Estimates for ideal, clean interfaces

* R32 Ni3S2(10-11) on Fd-3m YPt2(111): surrogate r²SCAN+rVV10 work of separation 2.6 J/m²
* P63/mmc Sr(0001) on Pnma PdGe(011): surrogate r²SCAN+rVV10 work of separation 2.17 J/m²
* cubic LaZn(100) on hexagonal Li$_{3}$As(0001): surrogate r²SCAN+rVV10 (remark: this method failed a lab check: work of separation) work of separation 1.09 J/m²
* orthorhombic Pd$_{2}$B(101) on cubic Cu$_{3}$NbSe$_{4}$(110): surrogate r²SCAN+rVV10 (remark: this method failed a lab check: work of separation) work of separation 1.24 J/m²
* tetragonal AlGaAs$_{2}$(100) [zincblende (110)] on monoclinic ZrSe$_{3}$(101): surrogate r²SCAN+rVV10 work of separation 0.48 J/m²
* P63/mmc Re(0001) on I-42d CaGeN2(110): surrogate r²SCAN+rVV10 (remark: this method failed a lab check: work of separation) work of separation 2.43 J/m²
* L12 VIr$_{3}$(110) on pyrochlore La$_{2}$Zr$_{2}$O$_{7}$(110): surrogate r²SCAN+rVV10 (remark: this method failed a lab check: work of separation) work of separation 1.71 J/m²
* hexagonal NbAu$_{2}$(10$\bar{1}$0) on monoclinic Nb$_{2}$O$_{5}$(100): surrogate r²SCAN+rVV10 (remark: this method failed a lab check: work of separation) work of separation 2.76 J/m²
* P-31m Ta2N(0001) on P42/nmc ZrO2(100): surrogate r²SCAN+rVV10 (remark: this method failed a lab check: work of separation) work of separation 2.65 J/m²
* Fd-3m LiGa(110) on Pm-3m Ba3SnO(110): surrogate r²SCAN+rVV10 work of separation 0.8 J/m²
* tetragonal NbP(001) on orthorhombic CrB(010): surrogate r²SCAN+rVV10 work of separation 4.72 J/m²
* tetragonal AlInAs$_{2}$(100) [zincblende (110)] on monoclinic As$_{2}$S$_{3}$(010): surrogate r²SCAN+rVV10 work of separation 0.46 J/m²
* tetragonal SnO(001) on orthorhombic HfGeTe$_{4}$(010): surrogate r²SCAN+rVV10 work of separation 0.24 J/m²
* ε-Cu$_{15}$Si$_{4}$(110) on C15 MgCu$_{2}$(110): surrogate r²SCAN+rVV10 work of separation 3.34 J/m²
* bcc K(110) on L10 NbIr(110): surrogate r²SCAN+rVV10 work of separation 1.04 J/m²
* hexagonal Ti$_{3}$Se$_{4}$(10$\bar{1}$0) on cubic Ti$_{2}$C(110): surrogate r²SCAN+rVV10 work of separation 2.41 J/m²
* Hf(0001) on Ta$_{2}$Si(101) (CuAl2 type): surrogate r²SCAN+rVV10 (remark: this method has passed no lab check, and failed one on pairs that react) work of separation 4.18 J/m²
* tetragonal AgInS$_{2}$(101) on tetragonal ScPO$_{4}$(100): surrogate r²SCAN+rVV10 work of separation 0.39 J/m²
* hexagonal Co(10$\bar{1}$0) on orthorhombic NiSi(011): surrogate r²SCAN+rVV10 work of separation 3.47 J/m²
* TaN(10$\bar{1}$1) [P$\bar{6}$m2] on rhombohedral KLaO$_{2}$(10$\bar{1}$4): surrogate r²SCAN+rVV10 (remark: this method failed a lab check: work of separation) work of separation 1.88 J/m²
* cubic ScSb(100) on orthorhombic Ca$_{2}$Si(011): surrogate r²SCAN+rVV10 (remark: this method failed a lab check: work of separation) work of separation 0.93 J/m²
* β-WP$_{2}$(111) on TaN(10$\bar{1}$0) [P$\bar{6}$m2]: surrogate r²SCAN+rVV10 work of separation 1.89 J/m²
* γ′-Cu$_{3}$Al(100) on orthorhombic MgSiN$_{2}$(100): surrogate r²SCAN+rVV10 (remark: this method failed a lab check: work of separation) work of separation 1.94 J/m²
* CuPd(110) on TiSi-ended Ti$_{5}$Si$_{3}$(10$\bar{1}$1) (Mn5Si3 type): surrogate r²SCAN+rVV10 (remark: this method has passed no lab check, and failed one on pairs that react) work of separation 3.78 J/m²
* Pm-3m HoRh(111) on R-3m RbDyO2(10-14): surrogate r²SCAN+rVV10 (remark: this method failed a lab check: work of separation) work of separation 1.21 J/m²
* rhombohedral B$_{13}$C$_{2}$(01$\bar{1}$2) on perovskite GdScO$_{3}$(100): surrogate r²SCAN+rVV10 (remark: this method failed a lab check: work of separation) work of separation 2.82 J/m²
* cubic AlP(110) on monoclinic PbTi$_{3}$O$_{7}$(100): surrogate r²SCAN+rVV10 work of separation 1.16 J/m²
* rock-salt HgPo(100) on MAX-phase Ti$_{2}$AlN(0001): surrogate r²SCAN+rVV10 work of separation 3.09 J/m²
* rutile IrO$_{2}$(100) on orthorhombic SrSn(001): surrogate r²SCAN+rVV10 work of separation 2.46 J/m²
* fcc Cu(111) on tetragonal BaAu$_{2}$O$_{4}$(112): surrogate r²SCAN+rVV10 (remark: this method failed a lab check: work of separation) work of separation 2.79 J/m²
* cubic LuMg(111) on bct Pa(101): surrogate r²SCAN+rVV10 work of separation 3.17 J/m²
* cubic ScF$_{3}$(110) on cubic Rb$_{2}$TeCl$_{6}$(110): surrogate r²SCAN+rVV10 work of separation 0.31 J/m²